Properties predicted by machine learning for possibly hypothetical materials:

## Al2Rh9Pd (P4/mmm)
ML-DFT (r2SCAN) results
density of states at the Fermi level: 1.0 per eV per atom

## ZnPtWO6 (P-31c)
ML-DFT (r2SCAN) results
c-axis electron effective mass: 3 m_0

## BaHfSe2S (P4/mmm)
ML-r2SCAN+rVV10 results
energy separation to the next conduction band: 0.1 eV

## Sm2Cu(SO4)2(TeO3)2 (P-1), 300 K
ML-r2SCAN+U results
κ-weighted median phonon speed: 2.3 km/s

## AuV4Te8 (F-43m)
ML-r2SCAN+rVV10 results
ρ_0λ product: 49 ×10⁻¹⁶ Ω m²

## AuAlTe2 (I-42d)
ML-r2SCAN+rVV10 and r2SCAN results
largest shear component of the piezoelectric strain tensor: 4 pC/N

## Zr5Cu3 (P4/mmm)
ML-DFT (r2SCAN) results
44 component of the elastic stiffness tensor in Voigt notation: 58 GPa

## B15H9Br3N2O4S (P-1)
ML-r2SCAN+rVV10 shifted to the HSE06 gap results
Δn (long-wavelength limit): 0.11

## FeMg6Sb (P4/mmm)
ML-DFT (r2SCAN) results
estimated E_g^SOC: 0.0 eV

## La2IrBa2 (C2/m)
ML-DFT (r2SCAN) results
33 component of the elastic stiffness tensor in Voigt notation: 30 GPa

## RhTiRuSe4 (Cm)
ML-DFT (r2SCAN) results
product of bulk resistivity and mean free path (ρ_0λ) along the optimal axis: 21 ×10⁻¹⁶ Ω m²

## Cr (110)–ScPO4 (100) interface
ML-r2SCAN+rVV10 results
interfacial separation: 1.8 Å

## Gd2AlGe2 (C2/c)
ML-DFT (r2SCAN) results
bulk modulus: 79 GPa

## CsCa3Ag5I12 (P1)
ML-r2SCAN shifted to the HSE06 gap + spin-orbit coupling results
direct absorption edge (α = 1 μm⁻¹): 3.6 eV

## K4CdU3O12 (Im-3m)
ML-DFT (r2SCAN) results
energy of cohesion: 5.6 eV per atom

## BaScSiH (P3m1)
ML-r2SCAN shifted to the HSE06 gap + spin-orbit coupling results
direct absorption edge (α = 1 μm⁻¹): 1.0 eV